Estimates for ideal, clean interfaces

face-centered cubic Pt(110) covered by cubic LaPt$_2$(111)
functional: ML-estimated r²SCAN+rVV10
work of separation: 4.6 J/m²

trigonal Er$_2$O$_2$Se(0001) covered by scheelite-type CaZnF$_4$(112)
functional: ML-estimated r²SCAN+rVV10
work of separation: 1.4 J/m²

β-Co(100) covered by B2 LiTl(100)
functional: ML-estimated r²SCAN+rVV10
work of separation: 2.4 J/m²

Pm-3n Nb3Pt(110) on P6/mmm HfB2(10-11)
functional: ML-estimated r²SCAN+rVV10
work of separation: 4.5 J/m²

orthorhombic perovskite BaPbO$_3$(100) covered by rhombohedral KSmS$_2$(10$\bar{1}$4)
functional: ML-estimated r²SCAN+rVV10
work of separation: 1 J/m²

monoclinic Pd$_5$B$_2$(100) covered by cubic ZrB$_{12}$(110)
functional: ML-estimated r²SCAN+rVV10
work of separation: 3.2 J/m²

β-Co(111) covered by cubic ScAl$_3$(100)
functional: ML-estimated r²SCAN+rVV10
work of separation: 3.8 J/m²

trigonal Sc$_2$C(01$\bar{1}$1) covered by cubic CoSi$_2$(111)
functional: ML-estimated r²SCAN+rVV10
work of separation: 3.1 J/m²

cubic GeTe(100) covered by hexagonal CrSb(10$\bar{1}$0)
functional: ML-estimated r²SCAN+rVV10
remark: this method failed a lab check: work of separation
work of separation: 0.8 J/m²

hexagonal GaN(10$\bar{1}$0) covered by monoclinic BiVO$_4$(11$\bar{1}$)
functional: ML-estimated r²SCAN+rVV10
work of separation: 1 J/m²

hexagonal LaCu$_2$(10$\bar{1}$1) covered by β-Co(110)
functional: ML-estimated r²SCAN+rVV10
work of separation: 3.1 J/m²

Fm-3m LaS(100) on P63mc CdS(10-10)
functional: ML-estimated r²SCAN+rVV10
remark: this method failed a lab check: work of separation
work of separation: 1 J/m²

cubic GeTe(100) covered by orthorhombic PbCl$_2$(100)
functional: ML-estimated r²SCAN+rVV10
work of separation: 0.3 J/m²

Cmcm Fe3Al2Si4(001) on Fd-3m C(110)
functional: ML-estimated r²SCAN+rVV10
remark: this method failed a lab check: work of separation
work of separation: 4.4 J/m²

Pm-3m ScRh3(110) on Pnma MoO3(100)
functional: ML-estimated r²SCAN+rVV10
remark: this method failed a lab check: work of separation
work of separation: 2.2 J/m²

cubic Co$_2$MnGa(110) covered by tetragonal Ta$_2$B(001)
functional: ML-estimated r²SCAN+rVV10
work of separation: 4.8 J/m²

rhombohedral AlF$_3$(01$\bar{1}$2) covered by rhombohedral LiPb(01$\bar{1}$2)
functional: ML-estimated r²SCAN+rVV10
remark: this method failed a lab check: work of separation
work of separation: 0.7 J/m²

matlockite-type NdOCl(001) covered by hexagonal VP(10$\bar{1}$0)
functional: ML-estimated r²SCAN+rVV10
remark: this method failed a lab check: work of separation
work of separation: 0.3 J/m²

tetragonal Hf$_3$Te$_2$(001) covered by hexagonal Ti(10$\bar{1}$1)
functional: ML-estimated r²SCAN+rVV10
work of separation: 1.9 J/m²

R-3m GeSb2Te4(0001) on C2/c SrSiO3(10-1)
functional: ML-estimated r²SCAN+rVV10
work of separation: 0.3 J/m²

orthorhombic SiSe$_2$(010) covered by cubic FeRh(100)
functional: ML-estimated r²SCAN+rVV10
remark: this method failed a lab check: work of separation
work of separation: 1.9 J/m²

chalcopyrite MgGeAs$_2$(110) covered by tetragonal TiH$_2$(101)
functional: ML-estimated r²SCAN+rVV10
remark: this method failed a lab check: work of separation
work of separation: 1.2 J/m²

Fm-3m CsH(110) on F-43m CuBr(110)
functional: ML-estimated r²SCAN+rVV10
work of separation: 0.4 J/m²

cubic NbC(100) covered by cubic SrHg(100)
functional: ML-estimated r²SCAN+rVV10
work of separation: 1.5 J/m²